# Output of a DFT surrogate (not calculations)

With ML-r²SCAN, we obtain for Ba2Ag3ZnAl4 in P-4m2 an estimated energy band gap of 0.0 eV.
Calculations on BL Zn3Si2O5(OH)4 with ML-r2SCAN+rVV10 (remark: this method failed a lab check) yield a separation energy per unit area of 0.35 J/m^2.
Calculations on ZnSe0.125Te0.875/In0.5625Al0.4375As0.5Sb0.5 on InAs(001) with ML-HSE06 + spin-orbit coupling (remark: this method failed a lab check) yield an Ec(In0.5625Al0.4375As0.5Sb0.5) - Ec(ZnSe0.125Te0.875) of -0.6 eV.
With ML-r2SCAN+rVV10 with HSE06 band edges, we obtain for interstitial H in Bi2S6O21 in P-1 (in the growth that favours it most) (remark: further charges may be stable) a defect formation enthalpy with the Fermi energy at midgap of 0.8 eV.
Calculations on Rb2MgZnF6 in P4/mmm with ML-r²SCAN yield an incompressibility of 77 GPa.
With ML-r2SCAN with hybrid band edges, we obtain for the 4H-SiC/Al0.9B0.1N interface (remark: a learned potential made the glass; this method failed a lab check) an Ec(Al0.9B0.1N1) - Ec(4H-SiC) of 0.4 eV.
Calculations on amorphous S oxynitride with 85% N with ML-r2SCAN with HSE06's shift (remark: a learned potential made the glass; this method failed a lab check) yield an estimated band gap energy by the Tauc method of 3.7 eV.
With an ML model of the study of adsorption in HSE06+D4 (starting from r2SCAN's structures), we obtain for the (0001) surface of ThSi2 in P-3m1 a ΔE_Cl* (HSE06+D4) of -1.0 eV.
Calculations on a P-on-Te substitution (PTe) in HgZn3Te4 in Pmn2_1 with an ML model of the study of a defect (r2SCAN+rVV10, against HSE06's band edges) (remark: further charges may be stable) yield an energy of formation of the defect with the Fermi energy at the gap centre, in the growth limit that favours it of 0.4 eV.
With ML-r2SCAN+U, we obtain for SrMg(SO4)2 in P2_1 an effective mass of holes of 9 m₀.
With ML-r²SCAN, we obtain for a (10-10)-oriented surface of Rb2Ga4O7 in P-31m an ionization potential of 4.6 eV.
Calculations on a (1 0 0)-oriented surface of Rh6Au5 in P1 with ML-r²SCAN yield an E_surf of 1.4 J/m^2.
Calculations on Zr2NbAl in P6/mmm with ML-PBEsol yield an estimated energy band gap of 0.0 eV.
With ML-r²SCAN, we obtain for CaNb on amorphous HfO2 (remark: a learned potential made the glass) a rigid work of separation of 2.8 J/m^2.
Calculations on Nb2NaSe5 in Cmcm with ML-HSE06 yield an estimated energy band gap of 0.0 eV.
With ML-r²SCAN, we obtain for K2Ba8SbP5O8 in P-1 an ε_elec from r2SCAN of 5.0.
Calculations on HfZr3Fe2Co4Ag2 in Cm with ML-r²SCAN yield a formation energy of -0.1 eV/atom.
With ML-r²SCAN, we obtain for HfRhAg2 in Cmcm an estimated energy band gap of 0.0 eV.
With ML-r2SCAN+rVV10 with HSE06 band edges, we obtain for a Ga vacancy (VGa) in AGS in I-42d (in the growth regime where the defect forms most readily) (remark: further charges may be stable) a defect formation enthalpy with the Fermi energy at midgap of 2.1 eV.
Calculations on the ScIr2/In2AsP(001) interface with ML-r²SCAN yield a specific interface energy γi of 0.3 J/m^2.
Calculations on I4/mmm HfH2(112) on Pa-3 RuS2(100) with ML-r2SCAN+rVV10 (remark: this method failed a lab check) yield a work of separation per unit area of 2.4 J/m^2.
Calculations on the InP/Zn0.875Cd0.125S0.5Te0.5 heterojunction, pseudomorphic on InAs(001) with ML-HSE06 + spin-orbit coupling (remark: this method failed a lab check) yield an Ev(InP) - Ev(Zn0.875Cd0.125S0.5Te0.5) of 0.0 eV.
Calculations on interstitial Li in Hf3GeO8 in P-43m with an ML model of the study of a defect (r2SCAN, against HSE06's band edges) (remark: further charges may be stable) yield an energy of formation of the defect with the Fermi energy at the gap centre, in the growth limit that favours it of 1.8 eV.
With ML-r²SCAN, we obtain for amorphous Mg84Si16 oxide (remark: a learned potential made the glass) a static relative permittivity of 9.
Calculations on Ag(111) bonded to C-terminated antiperovskite-type Ti3AlC(001) with ML-r2SCAN+rVV10 (remark: this method failed a lab check) yield an interface separation energy of 2.2 J/m^2.
Calculations on the Tm/AlN(0001) interface with ML-r²SCAN yield a specific interface energy γi of -0.1 J/m^2.
With ML-r²SCAN, we obtain for Er2MnS4 in Fd-3m a conduction-band effective mass of 0.5 m₀.
With ML-r²SCAN, we obtain for the (100) surface of Ag2Te in I4132 an ionization potential of 5.1 eV.
With ML-r²SCAN, we obtain for the a-SiO2/a-HfO2 heterostructure with a ternary oxide interlayer of 50 cation% B and 50 cation% Pa (remark: a learned potential made the glass; this method failed a lab check; the HfO2 is largely crystalline) a ΔVt of -0.24 V.
With ML-r2SCAN with HSE06 band edges, we obtain for the NbGa3/Si(100) interface, with segregated Au (remark: this method failed a lab check) an electron barrier height of 0.5 eV.
Calculations on the interchange of one Sc atom and one Gd atom in Gd3ScO6 in Ia-3 (charge: 0) with ML-r²SCAN yield a formation energy of a pair of neighbouring anti-site defects of -0.1 eV.
Calculations on the In0.4375Ga0.5625As/GaAs0.125P0.625Sb0.25 heterojunction, pseudomorphic on GaAs(001) with ML-HSE06 + spin-orbit coupling (remark: this method failed a lab check) yield an Ec(GaAs0.125P0.625Sb0.25) - Ec(In0.4375Ga0.5625As) of 0.7 eV.